Estimates, from a fitted model

Columns: ML-estimated lattice thermal conductivity [W/(m K)]; ML-estimated Debye θ [kelvin]; ML-estimated melting temperature [K]; ML-estimated coefficient of linear thermal expansion [10⁻⁶/K]; ML-estimated formation enthalpy [eV/at.]
AgInTe₁.₄Se₀.₆ | 0.72 159 1000 6.4 -0.34
BrS3Sb3 | 0.83 183 730 20 -0.34
Nb₀.₈Co₀.₂₅Ir₀.₇₅Sb | 3.82 295 1700 7.7 -0.48
Cd₇Fe₂Rb₂S₇Se₄ | 1.51 193 1200 12 -0.81
Be₂EuSb₂ | 6.6 269 1500 12 -0.50
La0.89Fe3.6Mn0.4Sb12.02 | 1.38 296 1200 13 -0.22
CdCl₂Pd₂Ti | 1.98 202 990 16 -0.94
GaAs₀.₉Sb₀.₁ | 18.8 333 1300 6.2 -0.38
HoPdSb | 5.3 269 1800 12 -1.21
Sr3TbTeIBr6 | 0.60 163 1100 24 -2.19
SrCu2Te2 (Pnma) | 0.86 192 1300 17 -0.82
Ba₂Bi₂Eu | 1.18 143 1500 17 -1.15
Ca₂Pt₁₂Sb₇ | 1.16 190 1400 11 -0.59
Ta4GeTe4 | 2.34 174 1500 11 -0.38
CaBe2Sb2 | 7.5 320 1500 13 -0.43
Nd₀.₈₅Fe₄Sb₁₁.₈Sn₀.₂ | 1.19 301 1200 13 -0.20